# Neural-network predictions for known or invented materials (not first-principles results)

CdO2 (C2/c) by ML-r2SCAN -> bulk modulus 114 GPa
crystalline IrRu on amorphous ZrO2 by ML-r2SCAN (remark: a learned potential made the glass; this method failed a lab check) -> effective work function 4.8 eV
Y2Cu2Te4Pd7S8 (Cm) by ML-r2SCAN -> plasma frequency 1.7 eV
NbPd3 on ZnTe(110) by ML-r2SCAN -> interface energy 0.7 J/m²
Pnma TiSi(210) on Fm-3m YSe(100) by ML-r2SCAN+rVV10 (remark: this method failed a lab check) -> work of separation 1.5 J/m²
TiCu2Al on AlSb(110) by ML-r2SCAN with HSE06 band edges (remark: this method failed a lab check) -> electron barrier 0.8 eV
wurtz-stannite AgCd2GaS4 (100) deposited on B32 LiGa (111) by ML-r2SCAN+rVV10 (remark: this method failed a lab check) -> work of separation 1.1 J/m²
Rb2Ir5O10 (Amm2) by ML-r2SCAN -> shear modulus 28 GPa
Ba12MgZnIn6 (P21/m) by ML-r2SCAN -> plasma frequency 1.1 eV
V bilayer (group 64) by ML-r2SCAN+rVV10 (remark: this method failed a lab check) -> work of separation 0.40 J/m²
ScNbP4 (P6/mmm) by ML-r2SCAN, from the Fermi surface -> mean plasma frequency 3.4 eV
ZrSe3 (P21/m), N-for-Se substitution (NSe) by ML-DD-RSH-CAM (remark: further charges may be stable) -> transition level above valence band (0/-1) 0.5 eV
TiTaNb2 (P4/mmm), (110) surface by ML-r2SCAN -> work function 4.6 eV
PbUO4 (Pbcm) by ML-HSE06 -> electronic permittivity 5.0
Hg3Mo2O7 (Cmc21), (100) face by ML-r2SCAN -> ionization energy 6.0 eV
In4Ag3HS8 (Cc) by ML-HSE06+D3 -> predicted band gap 1.7 eV